Estimates for ideal, clean interfaces

| Compound | Theory | Interfacial work of separation [J m-2] |
|---|---|---|
| MnO₂ (100) with a CuPN₂ (101) overlayer | ML-estimated r2SCAN+rVV10 | 1.6 |
| P-31m PbSb2O6(10-12) on Cmcm Ta3N5(110) | ML-estimated r2SCAN+rVV10 | 1.47 |